Values estimated by a neural network for known or invented materials (not simulated directly).

Al4GeS4 [Pa-3, #205]; ML-HSE06; estimated band gap 3.32 eV
In0.875Al0.125As/CdS0.1875Se0.8125 on CdS0.1875Se0.8125(110); ML-HSE06 with spin–orbit coupling (remark: this method failed a lab check); conduction band discontinuity ΔEc (positive if higher in the second layer) 0.12 eV